TiMg2Al5 in I4/mmm, (001) surface; an ML model of the study of adsorption in HSE06+D4 (starting from r2SCAN's structures); energy of adsorption of oxygen from D4-corrected HSE06: -1.55 eV
Fe2RhAl3 in P4/mmm, (1 0 3) facet; an ML model of the study of adsorption in HSE06 (starting from r2SCAN's structures); HSE06 adsorption energy of H2O: -0.53 eV